To the reader: each result here is what a machine-learned model estimates the named functional would give, not a calculation or measurement. Some random noise has been added.

The predicted neutral-interstitial binding energy for the complex formed when molybdenum at an interstitial site joins a vacant site bordered by three P in substitutional positions in Si-I, using estimated HSE, is 2.42 eV.
Checked the estimated HSE pairing energy (neutral defects, energy released on pairing) for a Cu–O defect pair (CuSi–OGe) in zinc-blende SiGe (alloy in an ordered configuration) and got 1.68 eV.
For the defect in Si made by adding one titanium atom in an interstitial position to a vacancy with two Mg on neighbouring lattice sites, the estimated HSE interstitial detachment energy (cost of moving the added interstitial far from the cluster, all species neutral) is about 2.0 eV.
Q: What is the estimated HSE pairing energy (neutral defects, positive if bound) for the V_Ge–Ru_Si pair in zinc-blende GeSi (ordered alloy)? A: about 2.28 eV.
Next is one nitrogen atom in an interstitial position attached to a dopant-vacancy complex of composition Bi4V in diamond-cubic germanium, where estimated HSE puts the capture energy (drop in energy on adding one neutral interstitial to the neutral cluster) at 0.95 eV.
Turning to Na_{i}–Hf_{Si} in diamond cubic elemental silicon (Fd-3m, No. 227), the estimated HSE binding energy E_b (positive = bound) for neutral defects amounts to 0.86 eV.
We consider the complex formed by a Re substitutional and a Re substitutional in diamond-cubic Ge, for which the estimated HSE pairing energy (energy released on pairing) for neutral defects is 2.0 eV.
Entry for Sr incorporated on the Si sublattice complexed with B incorporated on the Si sublattice in zinc blende Si0.5Ge0.5 (chemically ordered alloy): estimated HSE binding energy of the complex (neutral defects, > 0 is attractive) = 1.1 eV.
The entry for the defect in Si made by adding a single copper interstitial to the vacancy-centred GeV cluster (remark: all defects neutral) records the estimated HSE incremental interstitial binding energy as 3.65 eV.
If you need the binding energy of the complex (positive if bound) for neutral pair from neutral constituents for the Au_i–Ta_Ge pair in diamond-cubic germanium (Fd-3m), estimated HSE gives about 2.20 eV.
Question: For the O$_\text{i}$–Nb$_\text{Ge}$ center in zinc-blende SiGe (alloy in an ordered configuration), what is the binding energy (positive if they attract) (between neutral defects) in estimated HSE? Answer: 1.9 eV.
Evaluating the full dissociation energy (cost of separating the cluster into a vacancy and individual dopants, all neutral) for a complex of one vacancy and three Sn and one Si on adjoining lattice sites in Ge with estimated HSE gives 1.5 eV.
System: V$_{\mathrm{Si}}$–Co$_{\mathrm{Si}}$ in elemental silicon; functional: estimated HSE; E$_{bind}$ (> 0 is attractive) for neutral pair from neutral constituents: 2.4 eV.
The estimated HSE prediction for the binding energy (positive if they attract) (between neutral defects) of a Cl_i-S_Si pair in Si-I is 1.7 eV.
Estimated HSE pairing energy (neutral pair from neutral constituents, energy cost of separating the pair) for W on Si's site next to interstitial Cu in zinc-blende SiGe (F-43m, an ordered alloy): about 1.4 eV.
Entry for a vanadium substitutional on germanium paired with a nitrogen substitutional on silicon in zinc-blende SiGe (atomically ordered alloy): estimated HSE association energy (neutral pair from neutral constituents, energy cost of separating the pair) = 2.4 eV.
Based on estimated HSE, the interstitial detachment energy (cost of moving the added interstitial far from the cluster, all species neutral) for one platinum atom in an interstitial position bound to the Be3V complex in germanium is estimated at about 4.0 eV.
